1. MnPSe₄ (2L): ML-r2SCAN+rVV10 (remark: this method failed a lab check) W_sep 0.30 J/m²
2. Sc₄In₃BiO₁₆ (scandium indium bismuth oxide) (#6), for T = 300 K: ML-r2SCAN phonon thermal conductivity of the isotopically pure crystal 5 W/(m K)